Machine-learning estimates, not calculations

ML-estimated r2SCAN+rVV10 predicts that tetragonal Ti$_{4}$O$_{5}$(101) grown on cubic PrH$_{2}$(111) has a work of interfacial separation of 2.3 J/m².
ML-estimated r2SCAN+rVV10 gives cubic MgAl$_{2}$O$_{4}$(111) grown on orthorhombic AlGaN$_{2}$(100) [wurtzite (11-20)] a work of interfacial separation of 2.2 J/m².